Output of a DFT surrogate for real and hypothetical materials (not first-principles results).

ML-r2SCAN+rVV10 gives MgC3SH4Br in P-1 a mean electron effective mass of 2.34 m_e.

ML-r2SCAN meta-GGA gives a (001)-oriented surface of orthorhombic Ca2AlGe in Amm2, No. 38 a work function of 2.34 eV.

ML-r2SCAN+rVV10 gives triclinic C14H17FCl2N2S in P-1, No. 2 a mean electron effective mass of 6.7 m_e.

ML-r2SCAN meta-GGA predicts that Ge15.7Ta15.1O69.2 glass (remark: a learned potential made the glass) has a static dielectric constant of 11.3.

ML-r2SCAN meta-GGA gives hexagonal Co2Ir5Zn in P-6m2, No. 187 a shear modulus of 133 GPa.

ML-r2SCAN meta-GGA gives rhombohedral KPO2FH in R-3, No. 148 a hole mass of 16.5 m_e.

ML-r2SCAN meta-GGA gives KHf2Si2 in I4/mmm a formation energy of -0.31 eV/atom.

ML-r2SCAN+rVV10 gives tetragonal Cu3AlTe2I2 in P-4m2, No. 115 a mean lattice thermal conductivity with one isotope of each element at 300 K by the Boltzmann equation in r2SCAN of 3.3 W/(m K).